Estimates, from a fitted model

For each compound: ML-estimated Poisson's ratio σ; ML-estimated Debye temperature [K]; ML-estimated average volume per atom [Å³]
PrPRu2C | 0.28 367 15.48
Ce<sub>2</sub>O<sub>5</sub>S<sub>2</sub>Ti<sub>2</sub> | 0.30 386 15.43
Gd<sub>3</sub>N<sub>4</sub>Sc | 0.21 487 14.36
Al<sub>0.8</sub>Co<sub>6.27</sub>Rh<sub>0.05</sub>W<sub>0.88</sub> | 0.29 456 11.59
IrRu<sub>3</sub> (P6<sub>3</sub>/mmc, #194) | 0.25 500 13.64
Al<sub>2</sub>CaO<sub>7</sub>Sm<sub>2</sub> | 0.23 604 11.19
MnW | 0.25 368 13.62
Ag<sub>7</sub>Ga<sub>3</sub>O<sub>8</sub> | 0.40 235 13.99
Al<sub>2</sub>CaLa<sub>2</sub>O<sub>7</sub> | 0.25 572 11.79
Ca3O(ClN)3 | 0.28 309 18.55
Si<sub>5</sub>Zr<sub>3</sub> | 0.20 570 16.78
Zn2EuSbO6 (Fm-3m) | 0.31 436 11.89
Pd<sub>4</sub>W<sub>5</sub> | 0.31 358 15.15
C<sub>2</sub>Hf<sub>3</sub>O<sub>3</sub>Ti<sub>2</sub> | 0.26 463 11.74
Fe<sub>7</sub>N<sub>3</sub>Ni<sub>4</sub>Ti<sub>6</sub> | 0.28 483 11.66
FePb<sub>3</sub>Sr<sub>5</sub> (P6<sub>3</sub>/mcm, #193) | 0.25 166 33.9